Rough figures, taken from calculations and perturbed at random

1. ferroelectric orthorhombic HfO$_{2}$, $\mathrm{Y_{Hf}}$-$\mathrm{Va_{O}}$ pair: approximate HSE06 hybrid DFT binding energy (positive if they attract) (Y_Hf(-1) + v_O(0) → Y_Hf–v_O(-1)) -0.42 eV